{"formula": "Pd(001) coating on BaSO4(100) (baryte structure)", "xc": "ML-r2SCAN+rVV10", "film–substrate separation [Å]": 1.9}
{"formula": "Pt(001) on Bi2O3(010) (bismite structure)", "xc": "ML-r2SCAN+rVV10", "film–substrate separation [Å]": 1.9}
{"formula": "TiN(001) coating on Ta2O5(111) (B-type pentoxide structure)", "xc": "ML-r2SCAN+rVV10", "film–substrate separation [Å]": 1.9}
{"formula": "TiN(001) coating on Nb-terminated NbB2(0001) (aluminium diboride structure)", "xc": "ML-r2SCAN+rVV10", "film–substrate separation [Å]": 2.1}
{"formula": "Al3Sc(111) coating on SiO2(0001) (quartz structure)", "xc": "ML-r2SCAN+rVV10", "film–substrate separation [Å]": 3.3}
{"formula": "Ag(111) on Pd2Si(11−21) (Fe2P structure)", "xc": "ML-r2SCAN+rVV10", "film–substrate separation [Å]": 2.1}
{"formula": "Os(0001) coating on NaCl(001) (rock salt structure)", "xc": "ML-r2SCAN+rVV10", "film–substrate separation [Å]": 2.8}
{"formula": "Pb(111) coating on Bi2O3(010) (bismite structure)", "xc": "ML-r2SCAN+rVV10", "film–substrate separation [Å]": 2.8}
{"formula": "Ti(0001) coating on B-terminated TiB2(0001) (aluminium diboride structure)", "xc": "ML-r2SCAN+rVV10", "film–substrate separation [Å]": 1.6}
{"formula": "Pt3Sn(111) coating on NiSi2(110) (fluorite structure)", "xc": "ML-r2SCAN+rVV10", "film–substrate separation [Å]": 2.0}
{"formula": "Al3Sc(111) on MgF2(100) (rutile structure)", "xc": "ML-r2SCAN+rVV10", "film–substrate separation [Å]": 2.2}
{"formula": "V(110) coating on CdF2(111) (fluorite structure)", "xc": "ML-r2SCAN+rVV10", "film–substrate separation [Å]": 1.3}
{"formula": "Ca(111) on Pt2Si(100) (ThH2 structure)", "xc": "ML-r2SCAN+rVV10", "film–substrate separation [Å]": 2.0}
{"formula": "Pt3Sn(111) coating on WO3(−101) (monoclinic tungsten trioxide structure)", "xc": "ML-r2SCAN+rVV10", "film–substrate separation [Å]": 2.0}
{"formula": "Ni(001) coating on HfN(001) (rock salt structure)", "xc": "ML-r2SCAN+rVV10", "film–substrate separation [Å]": 2.1}
{"formula": "K(110) on TiSi2(001) (C49 structure)", "xc": "ML-r2SCAN+rVV10", "film–substrate separation [Å]": 2.6}
{"formula": "Na(110) coating on SiC(110) (zinc blende structure)", "xc": "ML-r2SCAN+rVV10", "film–substrate separation [Å]": 2.0}
{"formula": "Os(0001) on SrMoO4(001) (scheelite structure)", "xc": "ML-r2SCAN+rVV10", "film–substrate separation [Å]": 2.0}
{"formula": "K(110) on ZrO2(111) (baddeleyite structure)", "xc": "ML-r2SCAN+rVV10", "film–substrate separation [Å]": 2.1}
{"formula": "CuPd(110) coating on Sr-terminated SrMoO3(001) (cubic perovskite structure)", "xc": "ML-r2SCAN+rVV10", "film–substrate separation [Å]": 2.8}
{"formula": "Sn(100) coating on Si-terminated RuSi(111) (caesium chloride structure)", "xc": "ML-r2SCAN+rVV10", "film–substrate separation [Å]": 2.1}
{"formula": "Pd(111) coating on Ta2O5(100) (B-type pentoxide structure)", "xc": "ML-r2SCAN+rVV10", "film–substrate separation [Å]": 2.0}
{"formula": "CuZn(110) coating on MoO2(−101) (tugarinovite structure)", "xc": "ML-r2SCAN+rVV10", "film–substrate separation [Å]": 1.7}
{"formula": "Pt(111) coating on NiGe(210) (MnP structure)", "xc": "ML-r2SCAN+rVV10", "film–substrate separation [Å]": 1.7}